{"compound": "ordered Mg0.25Zn0.75S(001) slab", "space_group": "P-4m2, tetragonal", "method": "ML-r²SCAN", "VBM depth below vacuum [eV]": 6.30}